All results below come from a machine-learned surrogate that estimates what the named method would give; none is a calculation or measurement. Some random noise has been added.

For the In(101)/VN(001) (rock salt structure) stack with 8.2 F atoms per square nanometre between the layers (remark: this method has passed no lab check, and failed one on pairs that react), the ML-estimated r2SCAN+rVV10 work of separation is 1.3 J/m2.
Going by ML-estimated r2SCAN, the relaxed film-substrate work of separation for the Al(001)/Al2O3(0001) (corundum structure) stack with P at 0.58 monolayer coverage between the layers (remark: not checked against measurements) should be 1.1 J/m2.
Within ML-estimated r2SCAN, the relaxed separation work (lower of the values for leaving the impurity on the film or on the substrate) for the interface between Cu(111) and B-terminated ZrB2(0001) (aluminium diboride structure) containing an amount of Cr equivalent to 0.58 ML (remark: not checked against measurements) comes to about 3.45 J/m2.
Using ML-estimated r2SCAN, we find that the work of separation (relaxed separated slabs minus the joined interface, per unit area, with the impurity on its preferred side) for the Nb(110)/BaO-terminated BaTiO3(001) (cubic perovskite structure) interface with 0.58 ML of F (remark: not checked against measurements) is 0.67 J/m2.
With ML-estimated r2SCAN, the work of separation after relaxation for Bi(0001)/MgB-terminated MgB2(10-14) (aluminium diboride structure) with F at a dose of 5.8e14 cm^-2 between film and substrate (remark: not checked against measurements) is 0.14 J/m2.
Using ML-estimated r2SCAN, we find that the relaxed work of separation (impurity left on the energetically preferred surface) for an interface holding 1.2e15 B atoms per square centimetre between V(110) and LiTaO3(10-10) (lithium niobate structure) (remark: not checked against measurements) is about 1.13 J/m2.
ML-estimated r2SCAN+rVV10 interfacial work of separation (both surfaces relaxed, impurity retained by the one that binds it more strongly) for a film of Fe(110) on O-terminated PdCoO2(0001) (delafossite structure) with H at a coverage of 0.17 ML at the interface (remark: this method has passed no lab check, and failed one on pairs that react): 3.56 J/m2.
Note that the ML-estimated r2SCAN relaxed separation work (lower of the values for leaving the impurity on the film or on the substrate) for a film of CuPd(110) on PtCoO2(11-20) (delafossite structure) with 5.2e14 atoms/cm² of S at the interface (remark: not checked against measurements) is 1.17 J/m2.
What does ML-estimated r2SCAN+rVV10 give for the work of separation after relaxation of the Os(0001)/B-terminated TiB2(0001) (aluminium diboride structure) junction incorporating N at an areal density of 5.4 nm^-2 (remark: this method has passed no lab check, and failed one on pairs that react)? 3.0 J/m2.
Estimated impurity-modified work of separation for an interface holding 4.4 atoms of N per square nanometre between Ag(001) and Si-terminated V3Si(111) (A15 structure) (remark: not checked against measurements) (ML-estimated r2SCAN): 1.5 J/m2.
ML-estimated r2SCAN+rVV10 film-substrate work of separation (including relaxation, with the impurity remaining on the surface where it is more stable) for a film of CuAu(101) on HfO2(101) (tetragonal zirconia structure) with F at an areal density of 8.9 nm^-2 at the interface (remark: this method failed a lab check: a work of adhesion's change between two substrates): 1.47 J/m2.
ML-estimated r2SCAN predicts the interfacial work of separation (both surfaces relaxed, impurity retained by the one that binds it more strongly) for the Ir(111)/Ni2B(101) (CuAl2 structure) boundary decorated with S at an areal density of 8.4 nm^-2 (remark: not checked against measurements) to be about 1.35 J/m2.
In the case of W(110) on Sc2O3(110) (bixbyite structure) with N impurities at 4.4e14 cm⁻² trapped beneath the film (remark: not checked against measurements), the relaxed film-substrate work of separation from ML-estimated r2SCAN is about 1.1 J/m2.
With ML-estimated r2SCAN, the relaxed work of separation (cost per unit area of detaching the film, with the impurity on the more favourable face) for an overlayer of Zn(0001) on LiCl(001) (rock salt structure) with an amount of H equivalent to 0.80 ML at the buried interface (remark: not checked against measurements) is 0.12 J/m2.
